Properties predicted by machine learning for real and hypothetical materials (not calculations).

When Al$_{Zr}$ in BaZrTeO$_{6}$ (P312, no. 149) is calculated with ML-HSE (remark: further charges may be stable), the transition level above valence band (0/-1) is 1.2 eV.

When Hg$_{24}$Nb$_{15}$VO$_{64}$ (R3m, no. 160) is calculated with ML-HSE, the predicted band gap is 2.5 eV.

We ran ML-r²SCAN+rVV10 on Na$_{3}$La$_{2}$YSe$_{6}$ (C2/m, no. 12) and found that its bulk modulus is 40 GPa.

When Ca$_{4}$Ga$_{5}$Ge$_{5}$As$_{3}$P$_{2}$S$_{3}$ (P1, no. 1) (temperature: 300) is calculated with ML-r²SCAN+rVV10, the mean lattice thermal conductivity with one isotope of each element at 300 K by the Boltzmann equation in r2SCAN is 4 W/(m K).

We ran ML-HSE06 with spin–orbit coupling on the Ga$_{0.1875}$In$_{0.8125}$P–GaSb$_{0.75}$As$_{0.25}$ heterointerface, coherently strained to (001)-oriented InP (remark: this method failed a lab check) and found that its hole barrier from the first layer into the second is -1.0 eV.

We ran an ML model of a dielectric-dependent hybrid with spin–orbit coupling on the β-Al$_{0.25}$In$_{0.5}$Ga$_{1.25}$O$_{3}$–β-Al$_{1.5}$In$_{0.25}$Ga$_{0.25}$O$_{3}$ heterointerface, coherently strained to (010)-oriented β-Ga$_{2}$O$_{3}$ (remark: this method failed a lab check) and found that its electron barrier from the first layer into the second is 1.3 eV.

When La$_{Sr}$ in Ba$_{6}$SrZr(BO$_{3}$)$_{6}$ (R-3, no. 148) (optimal growth conditions for forming the defect) is calculated with ML-r²SCAN with HSE06 band edges (remark: further charges may be stable), the formation energy with Fermi level in mid gap is -0.9 eV.

We ran ML-r²SCAN+rVV10 on Cs$_{2}$SiCl$_{6}$ (Fm-3m, no. 225) and found that its mean electron mass is 0.6 electron masses.

We ran ML-r²SCAN+rVV10 on P-62m TaN(11-20) on P3121 BiPO4(10-10) (remark: this method failed a lab check) and found that its work of separation is 0.6 J/m².

We ran ML-r²SCAN on RhTaMn (Pnma, no. 62) and found that its plasma frequency is 2.4 eV.

We ran ML-r²SCAN on W$_{3}$Ni$_{4}$Nb$_{4}$ (Immm, no. 71) and found that its plasma frequency is 3.9 eV.

When Vac$_{O}$ in Sr$_{2}$NbV$_{3}$In$_{2}$O$_{15}$ (P2$_{1}$/m, no. 11) is calculated with ML-DD-RSH-CAM (remark: further charges may be stable), the transition level above valence band (+1/0) is 5.1 eV.

When As4Se3S3 (Cm) is calculated with ML-r²SCAN+rVV10, the energy of formation is -0.1 eV per atom.

We ran ML-r²SCAN+rVV10 on Ba$_{3}$BiCl$_{3}$ (Pm-3m, no. 221) and found that its predicted band gap is 1.2 eV.

We ran ML-r²SCAN+rVV10 on amorphous Hf64Sn36 oxide (remark: a learned potential made the glass) and found that its density is 8.4 g/cm³.

We ran ML-HSE on the (201) face of IrSbS (P2$_{1}$3, no. 198) (from the bulk band edges) and found that its ionization potential is 5.8 eV.